ML estimates for known or invented materials (not first-principles results)

Q: What does ML-r²SCAN give for Sr3Te2O9 (P63/mmc)?
A: The electron mass (in the ab plane) is 0.47 m_e.

Q: What does ML-r²SCAN give for NaMg4Fe2H13 (P63/mmc)?
A: The electron mass (in the ab plane) is 1.11 m_e.

Q: What does ML-r²SCAN give for TlYMo2O8 (P-3m1)?
A: The electron mass (in the ab plane) is 1.18 m_e.

Task: estimate the ML-r2SCAN+rVV10 result for K3Ac3PaS8 (R-3m).
Answer: electron mass (in the ab plane) 1.29 m_e